# Neural-network predictions (not calculations)

[ML-DFT-PBEsol] Mn3Cr3Fe6B6C (Cm): phonon-limited resistivity at 300 K = 82 μΩ cm
[ML-PBEsol + SOC] Cu3HfTe4 (P-43m): phonon-limited resistivity at 300 K = 63 μΩ cm
[ML-DFT-r2SCAN] FeCoB2 (Pmn21): phonon-limited resistivity at 300 K = 30.6 μΩ cm
[ML-PBEsol + SOC] CsCl-type ZrOs: phonon-limited resistivity at 300 K = 4.49 μΩ cm
[ML-DFT-r2SCAN] trigonal SrCaZn2In3Ge6 (P-3m1, no. 164): phonon-limited resistivity at 300 K = 59 μΩ cm
[ML-DFT-PBEsol] Mn2NbSi (Fm-3m): phonon-limited resistivity at 300 K = 50 μΩ cm
[ML-DFT-PBEsol] orthorhombic Ni3Zn2N (Cmmm, no. 65): phonon-limited resistivity at 300 K = 32.9 μΩ cm
[ML-DFT-PBEsol] tetragonal Co4Pd5 (I4/mmm, no. 139): phonon-limited resistivity at 300 K = 3.63 μΩ cm
[ML-DFT-r2SCAN] hexagonal Ho2Fe3B4Mo3 (P-6m2, no. 187): phonon-limited resistivity at 300 K = 85 μΩ cm
[ML-DFT-r2SCAN] Ga7Fe6Si7 (Pca21): phonon-limited resistivity at 300 K = 114 μΩ cm
[ML-DFT-r2SCAN] tetragonal Pt4GaSi (P4/mmm, no. 123): phonon-limited resistivity at 300 K = 5.1 μΩ cm
[ML-DFT-r2SCAN] tetragonal LaZr2N3 (I4/mmm, no. 139): phonon-limited resistivity at 300 K = 34.4 μΩ cm
[ML-DFT-PBEsol] Zr5MoN5 (C2/m): phonon-limited resistivity at 300 K = 46.1 μΩ cm
[ML-DFT-r2SCAN] tetragonal La4CBiTe (P-4m2, no. 115): phonon-limited resistivity at 300 K = 116 μΩ cm
[ML-DFT-r2SCAN] tetragonal Ti2PtAl (P4/mmm, no. 123): phonon-limited resistivity at 300 K = 24.5 μΩ cm
[ML-DFT-PBEsol] cubic RbWO3 (Fd-3m, no. 227): phonon-limited resistivity at 300 K = 15.4 μΩ cm
[ML-DFT-r2SCAN] orthorhombic Zn2Hg2BiO6 (Cmc21, no. 36): phonon-limited resistivity at 300 K = 87 μΩ cm
[ML-DFT-r2SCAN] hexagonal Zr2GeC (P63/mmc, no. 194): phonon-limited resistivity at 300 K = 23.0 μΩ cm
[ML-DFT-PBEsol] tetragonal GdCo2Al2 (I4/mmm, no. 139): phonon-limited resistivity at 300 K = 20.6 μΩ cm
[ML-DFT-r2SCAN] orthorhombic Zn4Ir7Pd45 (Cmcm, no. 63): phonon-limited resistivity at 300 K = 36.3 μΩ cm
[ML-DFT-PBEsol] tetragonal Ta4Mo3C8 (I4/mmm, no. 139): phonon-limited resistivity at 300 K = 35.5 μΩ cm
[ML-DFT-r2SCAN] In5Bi2Se (Cm): phonon-limited resistivity at 300 K = 59 μΩ cm
[ML-DFT-r2SCAN] tetragonal Y2HfInN (P4/mmm, no. 123): phonon-limited resistivity at 300 K = 33.3 μΩ cm
[ML-DFT-r2SCAN] orthorhombic Th3CaO (Cmcm, no. 63): phonon-limited resistivity at 300 K = 57 μΩ cm